{"compound": "a-Ca-Te-B (16 at.% Te and 13 at.% B, balance Ca)", "method": "ML-r2SCAN", "remark": "a learned potential made the glass", "mass per unit volume [g/cm^3]": 2.25}
{"compound": "a-Zn-Y-O (cation ratio Zn:Y = 74:26)", "method": "ML-r²SCAN+rVV10", "remark": "a learned potential made the glass", "mass per unit volume [g/cm^3]": 5.44}
{"compound": "a-Se-Sb-Te (12 at.% Sb and 8 at.% Te, balance Se)", "method": "ML-r²SCAN+rVV10", "remark": "a learned potential made the glass", "mass per unit volume [g/cm^3]": 4.69}
{"compound": "a-Si26.2Ca12.9O52.4N8.5", "method": "ML-r²SCAN+rVV10", "remark": "a learned potential made the glass", "mass per unit volume [g/cm^3]": 2.71}